{"compound": "ZnHgSSe", "space_group": "R3m", "method": "ML-HSE06 with spin-orbit coupling", "estimated band gap [eV]": 1.01}
{"compound": "NdFe3(BO3)4 (neodymium iron borate)", "space_group": "R32", "system": "neutral V_O, at the O-rich extreme", "method": "ML-r²SCAN+U", "formation energy [eV]": 4.62}
{"compound": "MgDyCN3", "space_group": "R3m", "method": "ML-r2SCAN", "static dielectric constant": 13.4}
{"compound": "1L MoSSe (S side down)/HfSiS interface", "method": "ML-r²SCAN+rVV10 with HSE06 band edges", "remark": "this method failed a lab check", "electron barrier [eV]": 0.48}
{"compound": "Sr4Fe6Ge3Pd6Rh3", "space_group": "P63/mmc", "system": "neutral V_Sr, at the Sr-rich extreme", "method": "ML-r2SCAN", "formation energy [eV]": 2.72}
{"compound": "Pd(111) on MoC(10−11) (tungsten carbide structure)", "method": "ML-r²SCAN+rVV10", "remark": "this method failed a lab check", "work of separation [J/m²]": 4.14}
{"compound": "ScIn3/β-Ga2O3(-201) Schottky junction", "method": "ML-r²SCAN with HSE06 band edges", "remark": "this method failed a lab check", "electron barrier [eV]": -0.20}
{"compound": "cubic PbTe(111) with a hexagonal Cr2AlC(10-10) overlayer", "method": "ML-r²SCAN+rVV10 with HSE06 band edges", "remark": "this method failed a lab check", "electron barrier [eV]": -0.31}